According to ML-r2SCAN+U, PtNiY2O6 (#14) has a Curie Weiss temperature of -2 K.
According to ML-r2SCAN+rVV10, Bi2Sn8Sb5 (#20) has a lowest plasma frequency of 4.71 eV.
According to ML-r2SCAN+rVV10, C8H8BrNO2 (#4) (temp. 300 K) has a lattice thermal conductivity of 1.34 W/(m K).
At the ML-DFT (r2SCAN) level, ZrMg3 (#139) shows an interband ε2 (0.5 eV) of 37.5.